Crystal; Theory; Remark; n-type Schottky barrier height [eV]
tetragonal CuAu(110) deposited on cubic Rb2PbCl6(100); ML-r2SCAN+rVV10 with HSE06 band edges; this method failed a lab check; 0.27